Estimates for ideal, clean interfaces

TiSi2(010) (Cmcm)/face-centered cubic Pt(110) interface; ML-r2SCAN+rVV10; ideal work of separation: 4.87 J/m2
P42/mnm RuIn3(101) on P41212 SiO2(100); ML-r2SCAN+rVV10; ideal work of separation: 2.46 J/m2
P6/mmm AlB2(10-11) on Pm-3m CsBr(110); ML-r2SCAN+rVV10 (remark: this method failed a lab check: work of separation); ideal work of separation: 0.37 J/m2
cubic ZrMo2(100)/cubic RhSi(100) interface; ML-r2SCAN+rVV10; ideal work of separation: 3.9 J/m2
CsCl-type TbMg(110)/tetragonal W2B(001) interface; ML-r2SCAN+rVV10; ideal work of separation: 3.49 J/m2
bct In(101)/cubic NiMnSb(110) interface; ML-r2SCAN+rVV10; ideal work of separation: 1.53 J/m2
M-LiTa3O8(110)/cubic CdS(110) interface; ML-r2SCAN+rVV10; ideal work of separation: 0.31 J/m2
I4/mmm Gd2BiO2(103) on P63/mmc Cd(10-10); ML-r2SCAN+rVV10; ideal work of separation: 0.67 J/m2
Ta3N5(110) (pseudobrookite structure)–Fe(110) interface; ML-r2SCAN+rVV10 (remark: this method failed its lab check); ideal work of separation: 2.35 J/m2
cubic InAs(110)/tetragonal AgGaS2(101) interface; ML-r2SCAN+rVV10; ideal work of separation: 0.76 J/m2
CsCl-type ErMg(111)/cubic LaH2(111) interface; ML-r2SCAN+rVV10; ideal work of separation: 1.5 J/m2
P-3m1 SrMg2Bi2(0001) on R-3m RbSmO2(0001); ML-r2SCAN+rVV10; ideal work of separation: 0.23 J/m2
bcc Cs(110)/monoclinic SrBi2O4(100) interface; ML-r2SCAN+rVV10 (remark: this method failed a lab check: work of separation); ideal work of separation: 0.26 J/m2
hexagonal Ti(0001)/rhombohedral RbLaS2(10-14) interface; ML-r2SCAN+rVV10 (remark: this method failed a lab check: work of separation); ideal work of separation: 1.42 J/m2
hexagonal MoS2(0001)/orthorhombic LaLuO3(100) interface; ML-r2SCAN+rVV10; ideal work of separation: 0.46 J/m2
Pm-3m Ti3AlN(111) on I-42d SiO2(101); ML-r2SCAN+rVV10 (remark: this method failed a lab check: work of separation); ideal work of separation: 2.73 J/m2
Pm-3m PdCu3(110) on Pm-3m TiIr3(100); ML-r2SCAN+rVV10; ideal work of separation: 4.52 J/m2
FeB-type TiB(210)/hexagonal NbAu2(10-10) interface; ML-r2SCAN+rVV10; ideal work of separation: 4.39 J/m2
cubic CuI(110)/cubic Cs2GeF6(110) interface; ML-r2SCAN+rVV10; ideal work of separation: 0.21 J/m2
hexagonal Cr2AlC(10-10)/cubic LaPd3(110) interface; ML-r2SCAN+rVV10; ideal work of separation: 2.73 J/m2
Pm-3m TiRe(100) on P4/mmm MnAl(001); ML-r2SCAN+rVV10; ideal work of separation: 5.19 J/m2
B2 TmTl(111)/antifluorite Rh2P(111) interface; ML-r2SCAN+rVV10; ideal work of separation: 2.97 J/m2
hexagonal Zr(10-10)/orthorhombic Nb5B6(010) interface; ML-r2SCAN+rVV10; ideal work of separation: 4.72 J/m2
monoclinic TiO(20-1)/tetragonal KN3(001) interface; ML-r2SCAN+rVV10 (remark: this method failed a lab check: work of separation); ideal work of separation: 1.08 J/m2
Pm-3m K3OI(100) on C2/c LiTa3O8(110); ML-r2SCAN+rVV10; ideal work of separation: 0.86 J/m2
P4/nmm TaMoN(001) on Pm-3m PrMg(100); ML-r2SCAN+rVV10; ideal work of separation: 1.94 J/m2
orthorhombic NiSi(001)/hexagonal NiSb(0001) interface; ML-r2SCAN+rVV10; ideal work of separation: 3.26 J/m2
hexagonal Ru7B3(0001)/fcc Cu(100) interface; ML-r2SCAN+rVV10; ideal work of separation: 3.83 J/m2
P21212 Pd7Se4(110) on P63/mmc Ta3AlC2(0001); ML-r2SCAN+rVV10; ideal work of separation: 3.83 J/m2
tetragonal BaSe3(100)/rhombohedral ZnPdF6(0001) interface; ML-r2SCAN+rVV10; ideal work of separation: 1.61 J/m2
Pm-3m Cu3Au(111) on P42/mnm GeO2(101); ML-r2SCAN+rVV10 (remark: this method failed a lab check: work of separation); ideal work of separation: 1.34 J/m2
Pm-3m ScPd3(100) on Pm-3m Ba3SnO(111); ML-r2SCAN+rVV10; ideal work of separation: 2.38 J/m2